Machine-learning estimates, not calculations

Task: estimate the ML-estimated r2SCAN+rVV10 result for cubic ZrRu (110) on top of monoclinic La2Si2O7 (011) (remark: this method failed a lab check: work of separation).
Answer: work of separation 1.39 J/m2

Q: What does ML-estimated r2SCAN+rVV10 give for I41md NbAs(101) on Fm-3m BaSe(100) (remark: this method failed a lab check: work of separation)?
A: The work of separation is 0.84 J/m2.

Task: estimate the ML-estimated r2SCAN+rVV10 result for tetragonal ZrH2 (101) on top of cubic NiAl (110).
Answer: work of separation 2.46 J/m2

Q: What does ML-estimated r2SCAN+rVV10 give for CoAl (110)/LaPO4 (010) (remark: this method failed a lab check: a work of adhesion's change between two substrates)?
A: The work of separation is 0.56 J/m2.

Q: What does ML-estimated r2SCAN+rVV10 give for orthorhombic Cu2GeTe3 (010) on top of PuBr3-type DyCl3 (021) (remark: this method failed a lab check: work of separation)?
A: The work of separation is 0.14 J/m2.

Task: estimate the ML-estimated r2SCAN+rVV10 result for cubic La (100) on top of β-Li3Sb (100) (remark: this method failed a lab check: work of separation).
Answer: work of separation 1.09 J/m2

Q: What does ML-estimated r2SCAN+rVV10 give for Ca (111)/Ta2Si (101) (remark: this method has passed no lab check, and failed one on pairs that react)?
A: The work of separation is 2.02 J/m2.

Q: What does ML-estimated r2SCAN+rVV10 give for hexagonal Nb2GaC (0001) on top of tetragonal Pt2Si (101)?
A: The work of separation is 4.37 J/m2.